All results below come from a machine-learned surrogate that estimates what the named method would give; none is a calculation or measurement. Some random noise has been added.

System: Au(001) deposited over C at a coverage of 0.29 ML on NiGe(011) (MnP structure) (remark: this method has passed no lab check, and failed one on pairs that react); functional: ML-r2SCAN+rVV10; relaxed adhesion energy (work per area to split the interface, minimized over which surface keeps the impurity): 2.42 J/m².
The ML-r2SCAN+rVV10 number for the relaxed work of separation (impurity left on the energetically preferred surface) of La(001) deposited over B at 7.5 atoms per nm² on A-type sesquioxide-type La2O3(0001) (remark: this method failed a lab check: a work of adhesion's change between two substrates) is 1.0 J/m².
In this work, the relaxed adhesion energy (work per area to split the interface, minimized over which surface keeps the impurity) for RuAl(110) deposited over 6.9e14 H atoms per square centimetre on TaB(111) (CrB structure) (remark: this method has passed no lab check, and failed one on pairs that react) at the ML-r2SCAN+rVV10 level is 3.38 J/m2.
Density functional theory with ML-r2SCAN puts the relaxed adhesion energy (work per area to split the interface, minimized over which surface keeps the impurity) for a film of Cu(001) on ZrN(001) (rock salt structure) with H at 1/2 monolayer coverage at the interface (remark: not checked against measurements) at 1.38 J/m2.
Turning to a layer of NiAl(110) on a substrate of YB2(10-11) (aluminium diboride structure) with Al at 0.38 monolayer coverage sandwiched between them (remark: not checked against measurements), the ML-r2SCAN relaxed separation work amounts to 2.2 J/m2.
Going by ML-r2SCAN, the relaxed work of separation for the Au(001)/rhombohedral trifluoride-type AlF3(01-12) stack with 11.7 atoms/nm² of S between the layers (remark: not checked against measurements) should be about 0.01 J/m².
Here the relaxed film-substrate work of separation for the TiAl(101)/YF3(010) (β-YF3 structure) junction incorporating a sheet density of 5.4e14 N atoms per cm² (remark: not checked against measurements) is given by ML-r2SCAN as 0.9 J/m².
With the ML-r2SCAN+rVV10 functional, the relaxed separation work (lower of the values for leaving the impurity on the film or on the substrate) for the NiAl(110)/WSi-ended W5Si3-type W5Si3(110) junction incorporating S at a coverage of 0.75 ML (remark: this method has passed no lab check, and failed one on pairs that react) works out to 2.23 J/m².
If ML-r2SCAN+rVV10 is used for RuAl(110) on Re-ended ReB2(0001) (rhenium diboride structure) with O at an areal density of 9.8 nm^-2 between them (remark: this method has passed no lab check, and failed one on pairs that react), the resulting relaxed work of separation (impurity left on the energetically preferred surface) is 1.4 J/m².
